Estimated by a model fitted to DFT

At the ML-predicted r2SCAN level, the Cr interstitial [+2] in polar orthorhombic HfO2 shows a migration barrier of 2.37 eV.